formula & space group & functional & remark & result \\
\hline
tetragonal CuGaSe$_{2}$ (103) with a cubic Na$_{2}$O (110) overlayer, coincidence cell 2 & - & ML-r2SCAN+rVV10 & this method failed a lab check & work of separation (WoS) 1.3 J/m² \\
hexagonal V$_{2}$Ta$_{2}$TbNa$_{4}$Se$_{9}$ & P$\bar{6}$m2 & ML-r2SCAN & - & plasma frequency ω$_{p}$ 0.9 eV \\